Estimated by a model fitted to DFT

ML-r²SCAN+rVV10 gives Pnma PdSi(011) on P-6m2 MoC(11-20) a separation work of 3 J/m2. ML-r²SCAN+rVV10 gives Pm-3m PdCu3(111) on P42/mnm CoGa3(100) a separation work of 2.8 J/m2. ML-r²SCAN+rVV10 gives the AgLaOS (001) (P4/nmm)/SrS2 (112) (I4/mcm) interface a separation work of 1.1 J/m2. ML-r²SCAN+rVV10 predicts that the YRh2 (100) (Fd-3m)/ZnAl2Se4 (100) (I-4) interface (remark: this method failed a lab check: work of separation) has a separation work of 2.1 J/m2. ML-r²SCAN+rVV10 gives the MgTe2O5 (110) (Pbcn)/GeTe (110) (Fm-3m) interface a separation work of 0.4 J/m2. ML-r²SCAN+rVV10 predicts that the HfGe2 (010) (Cmcm)/TmTl (111) (Pm-3m) interface has a separation work of 2.3 J/m2. ML-r²SCAN+rVV10 gives the Ra (100) (Im-3m)/LaAlO3 (11-20) (R-3c) interface (remark: this method failed a lab check: work of separation) a separation work of 0.7 J/m2. ML-r²SCAN+rVV10 predicts that the AuSn (10-10) (P63/mmc)/SrMoO4 (101) (I41/a) interface (remark: this method failed a lab check: work of separation) has a separation work of 0.5 J/m2. ML-r²SCAN+rVV10 gives Fm-3m Ac(111) on P4/mmm FePt(001) a separation work of 3.2 J/m2. ML-r²SCAN+rVV10 predicts that Immm V3B4(001) on Pm-3m BaSnO3(100) (remark: this method failed a lab check: work of separation) has a separation work of 3.8 J/m2. ML-r²SCAN+rVV10 predicts that P6422 TaSi2(10-10) on P63/mmc PtSb(10-10) has a separation work of 2.2 J/m2. ML-r²SCAN+rVV10 predicts that the ZrSi2 (010) (Cmcm)/HfGe2 (010) (Cmcm) interface has a separation work of 4.1 J/m2. ML-r²SCAN+rVV10 gives the Rh (110) (Fm-3m)/LaNi2 (100) (Fd-3m) interface a separation work of 4.3 J/m2. ML-r²SCAN+rVV10 gives the InP (110) (F-43m)/Ba2In2O5 (100) (Ima2) interface a separation work of 1.8 J/m2. ML-r²SCAN+rVV10 predicts that Pm-3m TmTl(110) on R-3m PtCoO2(01-12) has a separation work of 3.1 J/m2. ML-r²SCAN+rVV10 gives the Ni (100) (Fm-3m)/Sr2TiO4 (001) (I4/mmm) interface (remark: this method failed a lab check: work of separation) a separation work of 0.9 J/m2. ML-r²SCAN+rVV10 predicts that Fm-3m Pb(100) on Pm-3m KMgF3(100) (remark: this method failed a lab check: work of separation) has a separation work of 0.3 J/m2. ML-r²SCAN+rVV10 gives P63/mmc Cd(10-10) on Fm-3m LaTe(100) a separation work of 1 J/m2. ML-r²SCAN+rVV10 gives the AuSn (10-11) (P63/mmc)/ZnP2 (001) (P43212) interface (remark: this method failed a lab check: work of separation) a separation work of 0.9 J/m2. ML-r²SCAN+rVV10 predicts that the CoGa3 (001) (P42/mnm)/ScAuSn (100) (F-43m) interface (remark: this method failed a lab check: work of separation) has a separation work of 2.6 J/m2. ML-r²SCAN+rVV10 predicts that R3c LiNbO3(11-20) on I41/amd LuVO4(110) has a separation work of 1.6 J/m2. ML-r²SCAN+rVV10 gives the IrO2 (100) (P42/mnm)/AgCuS (010) (Cmcm) interface (remark: this method failed a lab check: work of separation) a separation work of 1.5 J/m2. ML-r²SCAN+rVV10 predicts that the LaVO4 (001) (P21/c)/RbLuO2 (10-14) (R-3m) interface has a separation work of 0.9 J/m2. ML-r²SCAN+rVV10 gives the Co2FeAl (110) (Fm-3m)/RbGeI3 (100) (Pm-3m) interface (remark: this method failed a lab check: work of separation) a separation work of 1.5 J/m2. ML-r²SCAN+rVV10 predicts that Fm-3m PrH2(111) on Pm-3m SrTl(111) has a separation work of 1 J/m2. ML-r²SCAN+rVV10 gives the Pt (100) (Fm-3m)/LiGa (100) (Fd-3m) interface a separation work of 4.3 J/m2. ML-r²SCAN+rVV10 gives the CaSe (100) (Fm-3m)/HfO2 (010) (Pbca) interface a separation work of 0.8 J/m2. ML-r²SCAN+rVV10 gives the Ni2B (101) (I4/mcm)/HfN (100) (Fm-3m) interface a separation work of 3.6 J/m2. ML-r²SCAN+rVV10 gives the Li (110) (Im-3m)/CuAl2 (211) (I4/mcm) interface a separation work of 1.9 J/m2. ML-r²SCAN+rVV10 gives the Pd5B2 (201) (C2/c)/FeNi3 (111) (Pm-3m) interface a separation work of 3.6 J/m2. ML-r²SCAN+rVV10 predicts that the CoSi (100) (P213)/YGa2 (10-11) (P6/mmm) interface has a separation work of 2.4 J/m2. ML-r²SCAN+rVV10 predicts that I-42d CuAlSe2(110) on P21/c SrNb2O6(010) has a separation work of 0.8 J/m2.